Machine-learning estimates, not calculations

P63/mmc Co(10-10) on Pmn21 Cu2HgSiSe4(110)
functional: surrogate r2SCAN+rVV10
remark: this method failed a lab check: work of separation
work of separation: 1.58 J/m²

Ibam Na3AgO2(001)/Pnma BaI2(100) interface
functional: surrogate r2SCAN+rVV10
work of separation: 0.33 J/m²

I4/mcm V5Si3(101)/Pna21 BeSiN2(010) interface
functional: surrogate r2SCAN+rVV10
remark: this method failed a lab check: work of separation
work of separation: 2.79 J/m²

R-3c Al2O3(01-12) on I-42d CdSiAs2(101)
functional: surrogate r2SCAN+rVV10
work of separation: 0.37 J/m²

Im-3m Cr(100)/Pm-3m LiTl(100) interface
functional: surrogate r2SCAN+rVV10
work of separation: 2.08 J/m²

Pm-3m ScPd3(100)/P6/mmm VB2(10-12) interface
functional: surrogate r2SCAN+rVV10
work of separation: 3.81 J/m²

P63/mmc Na3Sb(10-10)/P-3m1 SrMg2N2(0001) interface
functional: surrogate r2SCAN+rVV10
work of separation: 0.48 J/m²

Fd-3m LiZn(111) on Pm-3m Ba3SnO(111)
functional: surrogate r2SCAN+rVV10
work of separation: 1.04 J/m²

I4/m Hf5Te4(110)/I4/m CsAgO(110) interface
functional: surrogate r2SCAN+rVV10
remark: this method failed a lab check: work of separation
work of separation: 0.4 J/m²

P-6m2 NbN(10-11)/Fm-3m Co(110) interface
functional: surrogate r2SCAN+rVV10
work of separation: 3.76 J/m²

P63/mmc NbSe2(0001)/P-3m1 SrMg2N2(0001) interface
functional: surrogate r2SCAN+rVV10
remark: this method failed a lab check: work of separation
work of separation: 1.02 J/m²

Pnma Cr3C(011) on Pm-3m K3OI(100)
functional: surrogate r2SCAN+rVV10
remark: this method failed a lab check: work of separation
work of separation: 2.01 J/m²

Pm-3m Cu3Au(100) on P31c Si3N4(10-10)
functional: surrogate r2SCAN+rVV10
remark: this method failed a lab check: work of separation
work of separation: 2.14 J/m²

R-3c Ga2O3(01-12) on Fm-3m RbI(110)
functional: surrogate r2SCAN+rVV10
work of separation: 0.4 J/m²

I4/mcm Ir3Si(101)/Pm-3m TmAu(110) interface
functional: surrogate r2SCAN+rVV10
work of separation: 3.93 J/m²

Fd-3m ZrMo2(111)/Pm-3m ZrRh3(111) interface
functional: surrogate r2SCAN+rVV10
work of separation: 5.3 J/m²